Estimates from a network trained on simulations for known or invented materials (not calculations).

ZnGeAsP (Cc)
functional: ML-r²SCAN
static dielectric constant: 13.3

MgTiO3(100) slab (Cmcm), from the bulk band edges
functional: ML-HSE
VBM depth below vacuum: 7.46 eV

CuZn2AlS4 (Pmn2_1), S-on-Zn antisite (SZn)
functional: ML-HSE
remark: further charges may be stable
(+/0) donor level above the valence band: 0.34 eV

KTaO3/LaGa0.5Sc0.5O3 on SrZrO3(001)
functional: an ML model of a dielectric-dependent hybrid + SOC
remark: this method failed a lab check
conduction-band edge of LaGa0.5Sc0.5O3 above that of KTaO3: 2.65 eV

Ba2Rb2Sb2F (I4/mmm)
functional: ML-r2SCAN+rVV10
bulk modulus B_0: 23.5 GPa

LiCoBr2F (P21/m)
functional: ML-HSE
estimated E_g: 3.89 eV

LiV3Re3N7 (Pm)
functional: ML-r²SCAN
ΔE_f: -0.74 eV/atom

Pt6Si5 (001) deposited on MgO (100), coincidence cell 2
functional: ML-r2SCAN+rVV10 with HSE06 band edges
remark: this method failed a lab check
Schottky barrier to the conduction band: 3.10 eV